Machine-learning estimates, not calculations

Crystal	Theory	Remark	Work of separation [J/m²]
Na<sub>2</sub>S(111) [Fm-3m] grown on Ag<sub>3</sub>AsS<sub>4</sub>(010) [Pmn2<sub>1</sub>]	ML-estimated r²SCAN+rVV10	-	0.4
Fd-3m Pd13Te3(100) on Fm-3m VN(100)	ML-estimated r²SCAN+rVV10	-	2
PdCoO<sub>2</sub>(0001) [R-3m] grown on ZnSnF<sub>6</sub>(01-12) [R-3]	ML-estimated r²SCAN+rVV10	this method failed a lab check: work of separation	1
Ni(001)/Zr-ended orthorhombic perovskite-structured CaZrO<sub>3</sub>(010) stack	ML-estimated r²SCAN+rVV10	this method failed a lab check: a work of adhesion's change between two substrates	1.8
ZrS(001) [P4/nmm] grown on MnAl(001) [P4/mmm]	ML-estimated r²SCAN+rVV10	-	1.6
Be(0001) [P6<sub>3</sub>/mmc] grown on TiSi<sub>2</sub>(111) [Fddd]	ML-estimated r²SCAN+rVV10	-	2
HoAuSn(110) [F-43m] grown on CuGaSe<sub>2</sub>(110) [I-42d]	ML-estimated r²SCAN+rVV10	-	1.3
Pm-3m LaCd(100) on C2/m Gd3BiO3(001)	ML-estimated r²SCAN+rVV10	this method failed a lab check: work of separation	2.2